At the ML-r2SCAN+U level, Fe2CO7 in P42/mmc (at 300 K) shows a lattice contribution to thermal conductivity in the isotopically pure limit of 3.9 W m-1 K-1.
According to ML-r2SCAN+rVV10 with HSE06 band edges, 1L GaS contacted by Re(10-10) (remark: this method failed a lab check) has a Schottky barrier to the conduction band of 0.89 eV.